Q: What does ML-r2SCAN with HSE06 band edges give for MgIr₂/SiGe(110) (remark: this method failed a lab check)?
A: The Φ_Bn is 0.74 eV.

Q: What does ML-r²SCAN give for Li₃LuO₃ in #148?
A: The incompressibility is 103 GPa.

Q: What does ML-r2SCAN+D4 give for SnTeS in #14?
A: The predicted band gap is 1.21 eV.

Q: What does ML-GGA-PBEsol give for the (100) face of CaB₂O₄ in #227?
A: The ionisation energy is 5.97 eV.

Q: What does ML-r2SCAN+U give for Li₂Al₃AsO₈ in #186?
A: The shear modulus μ is 102 GPa.

Task: estimate the ML-r2SCAN+U result for Ca₂HfO₄ in #189.
Answer: orientation-averaged linear expansion coefficient α(300 K) 11.7 ppm/°C

Q: What does ML-r2SCAN on a learned potential's paths give for vacancy-mediated yttrium self-diffusion in Y₃Ga₅O₁₂ in #230 (ion charge: 3, path: the easiest)?
A: The E_m is 2.87 eV.

Q: What does ML-r²SCAN give for CaRbF6 in Immm (remark: without LO-TO splitting)?
A: The highest phonon wavenumber at q = 0 (without LO–TO splitting) is 577 cm⁻¹.